Calculated results with some random noise added

Task: estimate the approximate HSE06 result for a vacancy of C next to interstitial H in 4H-SiC (P63mc).
Answer: Eb for v_C⁺ + Hᵢ⁻ -> (v_C-Hᵢ)⁰ (isolated defects minus complex) 2.69 eV

Task: estimate the approximate HSE06 result for Ca substituting for Hf next to Sn substituting for Hf (Ca_Hf–Sn_Hf) in monoclinic HfO₂ (P2₁/c) (remark: the host may rearrange around Ca_Hf–Sn_Hf(0); the host may rearrange around Ca_Hf(0)).
Answer: Eb for Ca_Hf⁰ + Sn_Hf⁰ -> (Ca_Hf-Sn_Hf)⁰ (isolated defects minus complex) 0.21 eV

Q: What does approximate r2SCAN give for Snᵢ migration in monoclinic ZrO₂ (+4 charge state)?
A: The migration energy barrier along the [1 0 1] direction is 1.88 eV.